Estimates for ideal, clean interfaces

ML-estimated r2SCAN+rVV10 gives IrSb$_{3}$(110) covered by Pd$_{16}$S$_{7}$(110) (remark: this method failed a lab check: work of separation) a work of separation of 2.53 J/m².
ML-estimated r2SCAN+rVV10 gives TaP(103) covered by SrPd$_{2}$(100) a work of separation of 2.43 J/m².
ML-estimated r2SCAN+rVV10 predicts that Re(0001) bonded to Ti-terminated Ti$_{2}$SnC(0001) (211 MAX type) (remark: this method has passed no lab check, and failed one on pairs that react) has a work of separation of 5.24 J/m².
ML-estimated r2SCAN+rVV10 predicts that Al(001) bonded to Si-terminated La$_{2}$SiO$_{5}$(010) (X1 oxyorthosilicate type) (remark: this method failed a lab check: a work of adhesion's change between two substrates) has a work of separation of 0.95 J/m².
ML-estimated r2SCAN+rVV10 gives TiTe$_{2}$(0001) covered by Nb$_{3}$Pt(111) a work of separation of 2.37 J/m².
ML-estimated r2SCAN+rVV10 predicts that TlInSe$_{2}$(110) covered by In(101) (remark: this method failed a lab check: work of separation) has a work of separation of 0.65 J/m².
ML-estimated r2SCAN+rVV10 predicts that AgInO$_{2}$(01$\bar{1}$2) covered by NbRh$_{3}$(110) (remark: this method failed a lab check: work of separation) has a work of separation of 2.49 J/m².
ML-estimated r2SCAN+rVV10 predicts that R-3m RbLuS2(0001) on P63/mmc MoTe2(0001) has a work of separation of 0.22 J/m².
ML-estimated r2SCAN+rVV10 gives I-42m Cu2CdSiTe4(001) on Im-3 IrAs3(100) a work of separation of 0.66 J/m².
ML-estimated r2SCAN+rVV10 predicts that Pr$_{2}$O$_{2}$Te(103) covered by FeGa$_{3}$(101) has a work of separation of 1.22 J/m².
ML-estimated r2SCAN+rVV10 gives cubic GeTe(100) covered by WB(001) (remark: this method failed a lab check: work of separation) a work of separation of 1.72 J/m².
ML-estimated r2SCAN+rVV10 gives Ti(0001) covered by MoP$_{2}$(021) a work of separation of 4.19 J/m².